A fitted model's guesses for possibly hypothetical materials (not first-principles results).

We ran ML-r2SCAN on HfSc2NiRh2Al3 (Amm2) and found that its figure of merit ρ_0λ is 14.4 ×10⁻¹⁶ Ω m².
When SrAl2Si2O8 (P-3) is calculated with ML-r2SCAN, the polaron-renormalized electron effective mass is 0.91 m_0.
We ran ML-r²SCAN+U on Ag2MnV2O7 (P-421m, no. 113) and found that its predicted E_g (direct) is 2.21 eV.
We ran ML-r²SCAN+rVV10 on HfVBr6 (P-31m, no. 162) and found that its hole effective mass along the c axis is 10.4 m_0.
We ran ML-r²SCAN+rVV10 shifted to the HSE06 gap on Cs3KS2 (P-4m2, no. 115) and found that its real part of the complex refractive index at 589 nm is 1.93.
We ran ML-r2SCAN on VCo5Ga4 (P4/mmm) and found that its cohesive energy is 4.14 eV per atom.
When Ta2Ir3Ga (P63/mmc, no. 194) is calculated with ML-r2SCAN, the energy of the lowest non-ferromagnetic order relative to the ferromagnetic state is 0 meV per magnetic atom.
We ran ML-r2SCAN on Mn(H2AsO2)2 (R-3) and found that its electron effective mass along the c axis is 2.28 m_0.